To the reader: each result here is what a machine-learned model estimates the named functional would give, not a calculation or measurement. Some random noise has been added.

The work of adhesion (energy per area to part the interface into relaxed surfaces, leaving the impurity where the energy is lower) that ML-estimated r2SCAN meta-GGA assigns to a layer of Mo (110) on a substrate of tetragonal zirconia-structured ZrO2 (001) with 7.7 atoms of silicon per square nanometre sandwiched between them (remark: not checked against measurements) is about 0.7 J m⁻².
For reference, the ML-estimated r2SCAN meta-GGA impurity-modified work of separation for Sn (100) deposited over hydrogen at 1.08 monolayer coverage on Pd2Si (11-21) (remark: not checked against measurements) is 0.5 J m⁻².
We report the ML-estimated r2SCAN meta-GGA separation energy per unit area (after relaxation, impurity kept on the side that minimizes the energy) for Ru (0001) in contact with PdCoO2 (01-12) across an interface containing nitrogen at a dose of 1.3e15 cm^-2 (remark: not checked against measurements) as 1.0 J m⁻².
Using ML-estimated r2SCAN+rVV10, we find that the work of separation for TiN (001) bonded to CaF2 (110) with 12.1 atoms/nm² of chromium in between (remark: this method failed a lab check: a work of adhesion's change between two substrates) is 1.3 J m⁻².
Method: ML-estimated r2SCAN meta-GGA; property: relaxed work of separation (cost per unit area of detaching the film, with the impurity on the more favourable face); structure: Bi (0001) deposited over a sheet density of 9.8e14 zirconium atoms per cm² on B-terminated ZrB2 (0001) (remark: not checked against measurements); value: 2.06 J m⁻².
The ML-estimated HSE06 hybrid DFT data give the binding energy for neutral defects (> 0 is attractive) for a complex of a lithium atom occupying a silicon lattice site and a ruthenium atom occupying a silicon lattice site in zincblende Si0.5Ge0.5 (ordered mixed crystal) as 0.6 eV.
If you need the capture energy (drop in energy on adding one neutral interstitial to the neutral cluster) for Si containing one sodium atom in an interstitial position attached to a single S3V defect, ML-estimated HSE06 hybrid DFT gives 2.8 eV.
For the full dissociation energy (cost of separating the cluster into a vacancy and individual dopants, all neutral) for the SiTeV complex in diamond-cubic germanium (Fd-3m), the ML-estimated HSE06 hybrid DFT value is 2.2 eV.
